Machine-learning estimates, not calculations

## Si, Be in an interstitial position adjacent to substitutional Au
ML-estimated HSE06 results
complex binding energy for Fermi level in the middle of the gap (isolated defects minus complex): 1.34 eV

## cubic Sc2O3 (space group Ia-3), Hf on Sc's site next to N on O's site
ML-estimated HSE06 results
complex binding energy for Hf_Sc⁺ + N_O⁴⁺ → (Hf_Sc-N_O)⁵⁺ (isolated defects minus complex): -1.22 eV

## α-Al2O3, Be in an interstitial position adjacent to a Fe-for-Al substitution
ML-HSE06 results
remark: shallow levels aren't counted
acceptor ionization energy (0/−): 6.44 eV

## α-quartz SiO2 (space group P3221), Li on Si's site next to interstitial H
estimated HSE06 results
complex binding energy for Li_Si³⁻ + H_i⁺ → (Li_Si-H_i)²⁻ (isolated defects minus complex): 4.4 eV

## 2H-MoS2 (space group P6_3/mmc), O-for-S substitution adjacent to a La-for-Mo substitution
surrogate HSE06 results
remark: shallow levels aren't counted
acceptor ionization energy (0/−): 0.31 eV

## bixbyite O3Y2, Hf-for-Y substitution adjacent to a Ga-for-Y substitution
surrogate HSE06 results
remark: shallow levels aren't counted
(+/−) CTL above the VBM: 4.76 eV

## rutile (O2Ti), Ti vacancy defect adjacent to an As-for-O substitution
ML-predicted HSE06 results
remark: shallow levels aren't counted
(+/−) CTL above the VBM: 2.25 eV

## monoclinic Ga2O3, Mo-for-Ga substitution adjacent to a Mo-for-Ga substitution
ML-HSE06 results
complex binding energy for Mo_Ga⁺ + Mo_Ga²⁺ → (Mo_Ga-Mo_Ga)³⁺ (isolated defects minus complex): -0.65 eV

## wurtzite BeO, diffusion of interstitial Bi, triply positive
ML-predicted r2SCAN results
migration barrier: 2.14 eV

## zircon-type HfO4Si, Se-for-O substitution adjacent to a La-for-Hf substitution
ML-HSE06 results
remark: shallow levels aren't counted
(4+/3+) CTL above the VBM: 0.07 eV

## 3C-SiC (space group F-43m), B on C's site next to interstitial O
ML-estimated HSE06 results
remark: shallow levels aren't counted
(+/0) CTL above the VBM: 1.29 eV

## Ge, diffusion of interstitial Mn, singly positive
estimated r2SCAN results
migration barrier: 0.35 eV

## ZnTe (space group F-43m), Mg on Zn's site next to O on Te's site
surrogate HSE06 results
complex binding energy for Fermi level in the middle of the gap (isolated defects minus complex): 0.55 eV

## rhombohedral AlLaO3, N-for-O substitution adjacent to a C-for-O substitution
ML-predicted HSE06 results
remark: shallow levels aren't counted
(+/−) CTL above the VBM: 3.3 eV

## AlN, Se-for-N substitution adjacent to a C-for-N substitution
estimated HSE06 results
complex binding energy for Fermi level at the conduction band minimum (isolated defects minus complex): 0.38 eV

## m-O2Zr, Na-for-Zr substitution adjacent to a C-for-O substitution
ML-estimated HSE06 results
remark: shallow levels aren't counted
(3+/+) CTL above the VBM: 2.69 eV

## GaInO4Zn (space group P2/m), Sb-for-Ga substitution adjacent to a Be-for-In substitution, ordered alloy phase
ML-predicted HSE06 results
complex binding energy for neutral pair from neutral constituents (isolated defects minus complex): 3.01 eV

## wurtzite GaN (space group P63mc), Si on Ga's site next to a vacancy of N
ML-HSE06 results
remark: shallow levels aren't counted
(+/0) CTL above the VBM: 2.63 eV

## hexagonal La2O3, Si-for-La substitution adjacent to a C-for-La substitution
ML-HSE06 results
complex binding energy for C_La⁺ + Si_La⁺ → (C_La-Si_La)²⁺ (isolated defects minus complex): 0.74 eV

## zircon-type O4SiZr, Mg-for-Si substitution adjacent to a Mg-for-Si substitution
surrogate HSE06 results
complex binding energy for Mg_Si⁰ + Mg_Si⁰ → (Mg_Si-Mg_Si)⁰ (isolated defects minus complex): 1.91 eV

## 2H-Se2W, Si-for-W substitution adjacent to a Re-for-W substitution
ML-predicted HSE06 results
complex binding energy for Fermi level at the valence band maximum (isolated defects minus complex): -0.07 eV

## sinoite (N2OSi2), Y-for-Si substitution adjacent to a C-for-N substitution
estimated HSE06 results
complex binding energy for C_N⁰ + Y_Si⁰ → (C_N-Y_Si)⁰ (isolated defects minus complex): 0.54 eV

## monoclinic HfO2, Hf vacancy defect adjacent to a Mn-for-Hf substitution
ML-predicted HSE06 results
complex binding energy for Mn_Hf⁰ + Vac_Hf⁰ → (Mn_Hf-Vac_Hf)⁰ (isolated defects minus complex): 0.64 eV

## HfO4Zr (space group Pc), Si-for-O substitution adjacent to a Na-for-Zr substitution, ordered alloy phase
ML-predicted HSE06 results
complex binding energy for Na_Zr³⁻ + Si_O⁶⁺ → (Na_Zr-Si_O)³⁺ (isolated defects minus complex): 4.33 eV